Rough figures, taken from calculations and perturbed at random

Crystal	Space group	Case	Functional	Remark	Transition level for +1/-1 relative to the VBM [eV]
polar orthorhombic HfO2	Pca21	Sr on the Hf sublattice immediately neighbouring H at an interstitial site	approximate HSE06	the host may rearrange around Sr_Hf–H_i(+1)	1.32